Surrogate-model predictions

Calculations on N migration by the interstitial mechanism in AlAs (F-43m) (zinc-blende, charge -3) with ML-estimated HSE06 yield a migration barrier of 1.65 eV.
With surrogate HSE06, we obtain for Be on the Y site paired with a Zn_Y substitution in C-type Y2O3 (remark: shallow levels aren't counted) a 0/-1 ionization level above the VBM of 1.55 eV.
With ML-predicted HSE06, we obtain for the first-neighbour pair formed by substitutional Te on the N site and B on the Ga sublattice in wurtzite GaN a defect-pair binding energy for B_Ga(0) + Te_N(+1) → B_Ga–Te_N(+1) of 1.21 eV.
With estimated HSE06, we obtain for In on Si's site next to Te on N's site in β-Si3N4 a binding energy (positive if they attract) (Fermi level at mid-gap) of 0.85 eV.
Calculations on Ta on the In sublattice and N at a site normally held by O side by side in bixbyite In2O3 with ML-predicted HSE06 (remark: shallow levels aren't counted) yield a transition level for +5/+3 relative to the VBM of 0.65 eV.
With ML-estimated HSE06, we obtain for the first-neighbour pair formed by the Mg-on-W substitution and the Si_S substitutional defect in tungstenite (WS2) (P63/mmc) a binding energy of the complex formed via Mg_W(0) + Si_S(0) → Mg_W–Si_S(0) of 1.71 eV.
Calculations on the La_Al substitutional defect paired with one Sn atom in place of a host Al atom at nearest-neighbour distance in wurtzite AlN (P63mc) with ML-HSE06 yield a binding energy (positive if they attract) (Fermi level at the conduction band's bottom) of 0.35 eV.
Calculations on the C_Si-Li_i complex in 4H-SiC with ML-predicted HSE06 yield a charge-neutral pair binding energy of 0.66 eV.
Calculations on the Ag_Zr-Ni_i complex in monoclinic ZrO2 (P21/c) with ML-HSE06 yield a binding energy with pair and constituents neutral of 4.73 eV.
Calculations on the 1NN complex of the Mo-on-Al substitution with one Hf atom in place of a host Al atom in θ-Al2O3 with ML-estimated HSE06 yield a fixed-charge binding energy (q = +1) of 0.26 eV.
With ML-estimated HSE06, we obtain for F_int carrying total charge +1 in TiO2 (P42/mnm) (rutile) a long-range migration barrier of 1.94 eV.
With estimated HSE06, we obtain for the first-neighbour pair formed by one Fe atom in place of a host Si atom and an extra F atom between lattice sites in α-quartz SiO2 (remark: shallow levels aren't counted) a 0/-1 level relative to the VBM of 2.43 eV.